The following values are all machine-learning estimates of the named functional's results, rather than calculations or measurements. Some random noise has been added.

Result for the sodium(110)/zirconia(111) (baddeleyite structure) junction incorporating Mg impurities at 1.3e15 cm⁻² (remark: this method failed a lab check: a work of adhesion's change between two substrates), ML-predicted r2SCAN+rVV10 level, relaxed adhesion energy (work per area to split the interface, minimized over which surface keeps the impurity): 0.60 J/m2.
If you need the Eb (energy cost of separating the pair) for neutral defects for the titanium–scandium complex (Ti_In–Sc_In) in bixbyite In₂O₃ (Ia3̄, no. 206), ML-predicted HSE06 gives about 0.78 eV.
[ML-predicted HSE06] The interstitial trapping energy (energy before capture minus energy after, neutral charge states throughout) for Mo at an interstitial site bound to the NV complex in diamond cubic Si (Fd-3m) is 3.06 eV.
For the segregation energy (minimum dopant energy over interface sites minus its energy within the semiconductor) for an interstitial Ta atom at the boundary between silicon(001) and a film of a-In0.8Nb0.2O1.7 (remark: an idealized interface; a learned potential made the glass), the ML-predicted r²SCAN value is -2.7 eV.
Evaluating the binding energy (positive if they attract) (between neutral defects) for the strontium-manganese pair (Sr_Ge–Mn_Ge) in germanium with ML-predicted HSE06 gives about 1.85 eV.
Applied to a sulfur–silicon defect pair (S(As)–Si(As)) in zinc-blende gallium(III) arsenide (No. 216), ML-predicted HSE06 gives the complex binding energy (positive if bound) for neutral defects as 1.2 eV.
For the complex formed by sodium at an interstitial site and a scandium dopant on a germanium site (Na_i–Sc_Ge) in zincblende SiGe (F-43m, an ordered alloy), we find the ML-predicted HSE06 E_b (neutral defects, > 0 is attractive) to be about 1.45 eV.
In the ML-predicted r²SCAN description of P on the Si sublattice at the interface of silicon(111) with an overlayer of TaRu (relaxed from COD 1523017) (remark: an idealized interface), the segregation energy (dopant energy at the best interface site minus that inside the semiconductor) is -0.8 eV.
The table lists the ML-predicted HSE06 sequential binding energy (energy with which the preformed neutral cluster holds one further neutral interstitial) for a vacant site bordered by three In in substitutional positions in diamond cubic silicon (Fd-3m, #227) after capturing one Sc atom in an interstitial position as 2.0 eV.
Next is indium(101) on titanium nitride (110) (rock salt type) with 1.1e15 atoms/cm² of O between them (remark: this method has passed no lab check, and failed one on pairs that react), where ML-predicted r2SCAN+rVV10 puts the relaxed work of adhesion at 1.7 J/m2.
Here the relaxed film-substrate work of separation for lead(001)/ruthenium monosilicide (110) (caesium chloride type) with Cr at 0.33 monolayer coverage between film and substrate (remark: this method has passed no lab check, and failed one on pairs that react) is given by ML-predicted r2SCAN+rVV10 as 1.9 J/m2.
Note that the ML-predicted HSE06 association energy for neutral defects (positive means attraction) for a vacancy of W next to interstitial C in 2H-WSe2 (P63/mmc) is about 1.5 eV.
At the ML-predicted r²SCAN level, the relaxed film-substrate work of separation for palladium silicide (0001) (Fe2P type) covered first with 11.1 F atoms per square nanometre and then with thallium(0001) (remark: not checked against measurements) is 0.6 J/m2.
Next is In at a site normally held by Si placed at the rhenium-on-SiGe(110) interface (remark: an idealized interface), where ML-predicted r²SCAN puts the dopant segregation energy (positive if the dopant prefers the semiconductor interior to every interface site) at -1.3 eV.
